| Compound | Symmetry | Method | Result |
|---|---|---|---|
| C11H21InO6 | P2/c | ML-r2SCAN+rVV10 | energy separation between the two lowest conduction bands 0.1 eV |
| Sr3Ca2Sn2PdRh | Cmcm | ML-r²SCAN | opaque-surface solar absorptance α_sol 50 % |